Predictions of a model fitted to DFT for known or invented materials (not simulated directly).

With ML-r²SCAN+rVV10, we obtain for single-layer BiOI in contact with TaSe₂ an unrelaxed work of separation W_sep of 0.2 J/m².
With ML-r2SCAN, we obtain for the (1112) surface of FeRh5Zn2 [I4/mmm] a work function Φ of 4.7 eV.
Calculations on a Ge₇Sn channel with an amorphous Hf₀.₉Si₀.₁O₁.₄₅N₀.₃₆ dielectric with ML-r²SCAN with hybrid band edges (remark: a learned potential made the glass; this method failed a lab check) yield a conduction-edge offset (Hf₀.₉Si₀.₁O₁.₄₅N₀.₃₆ relative to Ge₇Sn) of 2.7 eV.
With ML-r²SCAN+rVV10 with HSE06 band edges, we obtain for monolayer ZrSe2 on TiSe2 (remark: this method failed a lab check) a barrier height Φ_Bn of 0.5 eV.
With ML-r2SCAN, we obtain for Sc₂Ni₂Cu [C2/c, monoclinic] a bulk modulus K of 117 GPa.
With ML-r²SCAN, from the Fermi surface, we obtain for HfZr₂Al₂ [P4/mbm, tetragonal] a mean plasma frequency of 3.3 eV.
With ML-r²SCAN with HSE06 band edges, we obtain for a Mg dopant on a La site in La₂Ti₂SiO₉ [C2/m, monoclinic] (remark: further charges may be stable) an acceptor level (1−/0) above E_v of 1.1 eV.
With ML-r2SCAN, we obtain for the (100) facet of La₂ZnSi [P2₁/m, monoclinic] an E_ad of H using r²SCAN of -0.7 eV.
With ML-r²SCAN+rVV10, we obtain for the (001) surface of Th2O3Te [P4/nmm] an ionization energy of 6.1 eV.
Calculations on a Se vacancy defect in Hg₂Bi₂Te₄Se₅ [I4̄, tetragonal] with ML-DD-RSH-CAM (remark: further charges may be stable) yield a donor level (0/1+) above E_v of 0.6 eV.
Calculations on BaThN₂ [R3̄m, rhombohedral] with ML-r2SCAN yield a shear modulus of 58 GPa.
With ML-r2SCAN, we obtain for Lu₂SeO₆ [P2₁2₁2₁, orthorhombic] (remark: without LO-TO splitting) a maximum zone-center phonon frequency (no LO-TO splitting) of 777 cm^-1.
Calculations on the In₀.₃₇₅Ga₀.₆₂₅As/Cd₀.₈₇₅Mg₀.₁₂₅S interface, strained to InP (001) with ML-HSE06 + spin-orbit coupling (remark: this method failed a lab check) yield a valence-band edge of In₀.₃₇₅Ga₀.₆₂₅As above that of Cd₀.₈₇₅Mg₀.₁₂₅S of 1.5 eV.
Calculations on amorphous Ca₀.₁₉Se₀.₈₁ with ML-r²SCAN with HSE06's shift (remark: a learned potential made the glass; this method failed a lab check) yield a predicted Tauc gap of 1.7 eV.
With ML-r2SCAN, we obtain for PuOsB₄ [Pbam, orthorhombic] a ħω_p of 1.5 eV.
Calculations on Sc₄V₂Au₃C₃ [C2/c, monoclinic] with ML-r2SCAN yield a predicted band gap of 0.0 eV.
Calculations on Cs2Ag2SnTe4 [Fmm2] with ML-r²SCAN+rVV10 yield a conduction-band effective mass of 0.4 m0.
Calculations on amorphous Hf88Mo12 oxynitride with 47% N with ML-r²SCAN with HSE06's shift (remark: a learned potential made the glass; this method failed a lab check) yield a predicted Tauc gap of 3.0 eV.
With ML-evGW0, we obtain for NaLiZnF₄ [I4̄m2, tetragonal] a predicted band gap of 10.2 eV.
Calculations on Nd6In6Ga3Au [P-62m] with ML-r2SCAN yield a bulk modulus K of 66 GPa.
Calculations on the (001) facet of lanarkite-type Pb₂O(SeO₄) (from the bulk band edges) with ML-r2SCAN yield an ionization energy of 7.1 eV.
Calculations on a Se-on-Ga antisite defect in Ga₂TeSe₂ [Cc, monoclinic] with ML-r²SCAN+rVV10 with HSE06 band edges (remark: further charges may be stable) yield a donor level (0/1+) above E_v of 0.5 eV.
With ML-HSE06, we obtain for Sn₂TaS₂ [P6₃/mmc, hexagonal] a predicted band gap of 0.0 eV.
Calculations on SnSiAs2 [Pm] with ML-r2SCAN yield a static relative permittivity of 10.